Surrogate-model predictions

| crystal | functional | remark | result |
|---|---|---|---|
| film of Sr (111) on SrO-terminated SrTiO3 (001) | ML-estimated r²SCAN+rVV10 | this method failed a lab check: a work of adhesion's change between two substrates | ideal work of separation (W_sep) 0.74 J m⁻² |
| monoclinic LuTaO4 (010) grown on scheelite-type SrZnF4 (112) | ML-estimated r²SCAN+rVV10 | - | separation work 1.52 J m⁻² |
| cubic YSb (100) grown on cubic LaRu2 (100) | ML-estimated r²SCAN+rVV10 | - | separation work 1.89 J m⁻² |
| R-3 CrGeTe3(0001) on R-3m NaHoS2(0001) | ML-estimated r²SCAN+rVV10 | - | separation work 0.26 J m⁻² |